formula & space group & system & theory & remark & result \\
\hline
Be₃SiTi₂O₉ & P4/mmm, #123 & - & ML-hybrid DFT (HSE06) & - & predicted energy band gap 3.50 eV \\
R-3m CdCl2(0001) on R-3m SnSb2Te4(0001) & - & - & ML-r2SCAN+rVV10 with HSE06 band edges & - & valence band offset (film relative to the substrate) -4.13 eV \\
Al₀.₆₂₅Ga₀.₃₇₅As₀.₈₇₅P₀.₁₂₅–GeSn (Sn fraction 0.03125) heterointerface on a (001) GaAs substrate & - & - & ML-HSE06+SOC & this method failed a lab check & valence band offset (first layer relative to the second layer) -1.11 eV \\
BeSrO₂ & P3₁21, #152 & - & ML-DFT (r2SCAN) & - & predicted energy band gap 5.13 eV \\
ZrOs2 on ZnO(000-1) & - & - & ML-DFT (r2SCAN) & - & areal energy density of the interface -2.64 J/m^2 \\
MnAgNa₂F₅ & Ima2, #46 & - & ML-r2SCAN+U, with HSE06's ε∞ & - & static relative permittivity 7.7 \\
Pt₂PdZnO₆ & Cmmm, #65 & - & ML-r2SCAN+U & - & valence-band hole effective mass 1.33 m0 \\
BiBaSbO₆ & P3̄1c, #163 & interstitial H atom & ML-hybrid DFT (HSE06) & further charges may be stable & ε(+/0) − E_v 2.81 eV \\